junction between ZnCdTe (Zn fraction 0.25) and Hg0.375Cd0.625Se0.5625Te0.4375, (001) orientation, at the in-plane lattice constant of CdTe by ML-HSE06 + SOC -> predicted Eg(Hg0.375Cd0.625Se0.5625Te0.4375) 0.372 eV
junction between ZnCdSe (Zn fraction 0.5) and InGaAs (In fraction 0.5), (110) orientation, at the in-plane lattice constant of GaSb by ML-HSE06 + SOC -> predicted Eg(In0.5Ga0.5As) 0.262 eV
junction between InAlAs (In fraction 0.3125) and In0.75Ga0.25As0.9375P0.0625, (001) orientation, at the in-plane lattice constant of InP by ML-HSE06 + SOC -> predicted Eg(In0.75Ga0.25As0.9375P0.0625) 0.511 eV
junction between InGaN (In fraction 0.1875) and InAlN (In fraction 0.125), (0001) orientation, at the in-plane lattice constant of In0.125Ga0.875N by ML-HSE06 + SOC -> predicted Eg(In0.125Al0.875N) 4.13 eV
junction between CdTe and MgSTe (Te fraction 0.625), (001) orientation, at the in-plane lattice constant of CdTe by ML-HSE06 + SOC -> predicted Eg(MgS0.375Te0.625) 2.39 eV
junction between Hg0.3125Zn0.5Mg0.1875Se and In0.75Ga0.25As0.0625P0.9375, (110) orientation, at the in-plane lattice constant of GaAs by ML-HSE06 + SOC -> predicted Eg(In0.75Ga0.25As0.0625P0.9375) 1.56 eV
junction between In0.375Al0.4375Ga0.1875As and GaAs, (110) orientation, at the in-plane lattice constant of ZnSe by ML-HSE06 + SOC -> predicted Eg(GaAs) 1.31 eV
junction between GaAs and InAlAs (In fraction 0.5625), (001) orientation, at the in-plane lattice constant of InAs by ML-HSE06 + SOC -> predicted Eg(In0.5625Al0.4375As) 0.95 eV